Crystal, Symmetry, Case, Method, Defect formation energy [eV]
Ca₆Pd₂Ge₉, Fmm2, "V_Ca[0], Ca-rich", ML-DFT-r2SCAN, 3.1
NReO4, C2/m, "neutral O vacancy, O-rich", ML-DFT-r2SCAN, 2.1
calcium magnesium pyrophosphate, P2₁/c, "V_Mg[0], Mg-rich", ML-DFT-r2SCAN, 10.7
bismuth triborate, C2, "V_O[0], O-rich", ML-DFT-r2SCAN, 4.9
LaSbSe, P4/nmm, "V_Se[0], Se-rich", ML-DFT-r2SCAN, 3.9
Mg₄AgGa, C2/m, "V_Ga[0], Ga-rich", ML-DFT-r2SCAN, 0.8
Y₄Hg₃F₁₈, I4̄3m, "V_F[0], F-rich", ML-DFT-r2SCAN, 3.7
KY2AgTe2Se2, P3m1, "neutral Te vacancy, Te-rich", ML-r²SCAN+rVV10, 2.3